Estimates for ideal, clean interfaces

ZrSiO4(100) [I41/amd] on top of CdBr2(0001) [P63mc] [4H polytype] | ML-predicted r²SCAN+rVV10 | interface separation energy: 0.22 J/m^2